Bi2Se3 (0001) on ZnAl2O4 (110)
functional: ML-r²SCAN+rVV10 with HSE06 band edges
valence offset (film less substrate): 2.11 eV

amorphous Al51Si49 oxynitride with 9% N
functional: ML-r²SCAN+rVV10
remark: a learned potential made the glass
Young's modulus: 114 GPa